Estimates for ideal, clean interfaces

Pnnm PtGe$_2$ (010)/R$\bar{3}$ Ba$_2$BiSbO$_6$ (01$\bar{1}$2) stack
functional: ML-estimated r²SCAN+rVV10
remark: this method failed a lab check: work of separation
work of separation per unit area: 1.06 J m-2

Fm$\bar{3}$m YSe (100)/Fm$\bar{3}$m InTe (110) stack
functional: ML-estimated r²SCAN+rVV10
work of separation per unit area: 1.04 J m-2

P21/m MoTe2(001) on P2/c ZnWO4(010)
functional: ML-estimated r²SCAN+rVV10
remark: this method failed a lab check: work of separation
work of separation per unit area: 0.3 J m-2

Fm$\bar{3}$m Co$_2$MnSn (100)/Fm$\bar{3}$m Na$_2$Se (111) stack
functional: ML-estimated r²SCAN+rVV10
remark: this method failed a lab check: work of separation
work of separation per unit area: 0.87 J m-2

Fm-3m LaH2(110) on Fm-3m Pd(110)
functional: ML-estimated r²SCAN+rVV10
work of separation per unit area: 3.52 J m-2

Fm-3m CeO2(111) on R-3c Ga2O3(0001)
functional: ML-estimated r²SCAN+rVV10
work of separation per unit area: 0.87 J m-2

P6$_3$mc CdSe (11$\bar{2}$0)/R$\bar{3}$m BaTiF$_6$ (10$\bar{1}$0) stack
functional: ML-estimated r²SCAN+rVV10
work of separation per unit area: 0.32 J m-2

Fm-3m HfC(100) on Fm-3m NiSi2(111)
functional: ML-estimated r²SCAN+rVV10
work of separation per unit area: 2.45 J m-2

Im-3m Fe(110) on Pm-3m ZrRh3(100)
functional: ML-estimated r²SCAN+rVV10
work of separation per unit area: 4.49 J m-2

Pm$\bar{3}$m LaPb$_3$ (100)/P$\bar{4}$2$_1$m BaTe$_3$ (001) stack
functional: ML-estimated r²SCAN+rVV10
remark: this method failed a lab check: work of separation
work of separation per unit area: 1.24 J m-2

Cm AlGa$_3$N$_4$ (010) [wurtzite (11-20)]/Pbca HfO$_2$ (010) stack
functional: ML-estimated r²SCAN+rVV10
work of separation per unit area: 4.12 J m-2

Ce(001) on C-ended Ti3AlC(001) (antiperovskite structure)
functional: ML-estimated r²SCAN+rVV10
remark: this method has passed no lab check, and failed one on pairs that react
interface separation energy: 2.52 J m-2

Pa$\bar{3}$ CuS$_2$ (110)/R32 Ni$_3$Se$_2$ (01$\bar{1}$2) stack
functional: ML-estimated r²SCAN+rVV10
work of separation per unit area: 1.54 J m-2

R3m NiS (02$\bar{2}$1)/P2$_1$3 PtAl (110) stack
functional: ML-estimated r²SCAN+rVV10
work of separation per unit area: 1.94 J m-2

P6$_3$/mmc NiAs (10$\bar{1}$1)/I4$_1$md TaAs (101) stack
functional: ML-estimated r²SCAN+rVV10
work of separation per unit area: 3.46 J m-2

P-3m1 Ag2BaS2(10-11) on P63/m LaBr3(10-10)
functional: ML-estimated r²SCAN+rVV10
work of separation per unit area: 0.32 J m-2

Fd$\bar{3}$m Ti$_2$C (100)/I4/mcm SrS$_2$ (001) stack
functional: ML-estimated r²SCAN+rVV10
remark: this method failed a lab check: work of separation
work of separation per unit area: 3.38 J m-2

Pm$\bar{3}$m TmAu (110)/Fm$\bar{3}$m RbBr (100) stack
functional: ML-estimated r²SCAN+rVV10
remark: this method failed a lab check: work of separation
work of separation per unit area: 0.49 J m-2

Im$\bar{3}$m Mo (100)/Cmcm BaPd (010) stack
functional: ML-estimated r²SCAN+rVV10
work of separation per unit area: 2.15 J m-2

P42/mnm SnO2(100) on I4/m CsAgO(110)
functional: ML-estimated r²SCAN+rVV10
work of separation per unit area: 0.54 J m-2

I4/mcm Fe2B(001) on Pnma HfSi(210)
functional: ML-estimated r²SCAN+rVV10
work of separation per unit area: 4.05 J m-2

P$\bar{3}$m1 BaMg$_2$As$_2$ (0001)/Pm$\bar{3}$m Na$_3$OCl (100) stack
functional: ML-estimated r²SCAN+rVV10
work of separation per unit area: 1.2 J m-2

Au (001) bonded to Al-terminated 211 MAX-structured V$_2$AlC (0001)
functional: ML-estimated r²SCAN+rVV10
remark: this method has passed no lab check, and failed one on pairs that react
interface separation energy: 3.2 J m-2

P2$_1$/m Nb$_2$Se$_3$ (10$\bar{1}$)/Pnma NiGe (001) stack
functional: ML-estimated r²SCAN+rVV10
work of separation per unit area: 0.92 J m-2

P4/mmm CuAu (110)/Fm$\bar{3}$m RbF (100) stack
functional: ML-estimated r²SCAN+rVV10
remark: this method failed a lab check: work of separation
work of separation per unit area: 0.37 J m-2

Fm$\bar{3}$m Ni (111)/R$\bar{3}$m RbDyO$_2$ (10$\bar{1}$4) stack
functional: ML-estimated r²SCAN+rVV10
remark: this method failed a lab check: work of separation
work of separation per unit area: 1.07 J m-2

P4/nmm BaHI (001)/P6$_3$/mmc MoSe$_2$ (0001) stack
functional: ML-estimated r²SCAN+rVV10
work of separation per unit area: 0.19 J m-2

R$\bar{3}$m RbYS$_2$ (10$\bar{1}$4)/I4$_1$/amd CaCrO$_4$ (101) stack
functional: ML-estimated r²SCAN+rVV10
work of separation per unit area: 0.53 J m-2

Pnma PtSi (011)/Cmcm HfSi$_2$ (001) stack
functional: ML-estimated r²SCAN+rVV10
work of separation per unit area: 2.15 J m-2

I4/mmm NbGa$_3$ (001)/Fm$\bar{3}$m GeTe (100) stack
functional: ML-estimated r²SCAN+rVV10
remark: this method failed a lab check: work of separation
work of separation per unit area: 1.39 J m-2

Pc Ag$_2$ZnSiO$_4$ (010)/P$\bar{3}$m1 Ge$_2$Sb$_2$Te$_5$ (0001) stack
functional: ML-estimated r²SCAN+rVV10
work of separation per unit area: 0.49 J m-2

Cmcm ScGe2(021) on Pnma SrHfO3(001)
functional: ML-estimated r²SCAN+rVV10
remark: this method failed a lab check: work of separation
work of separation per unit area: 1.12 J m-2